# ML estimates for possibly hypothetical materials (not first-principles results)

compound & space group & case & theory & result \\
\hline
trigonal Ga₇B₃ & #164 & neutral V_Ga, gallium chemical potential at its upper limit & ML-DFT (r2SCAN) & net moment change 0.00 μ_B \\
cubic PuTa₄O₁₂ & #204 & - & ML-r²SCAN shifted to the HSE06 gap & η_max of an ideal 0.5 μm thick solar cell (direct transitions only) 1.3 % \\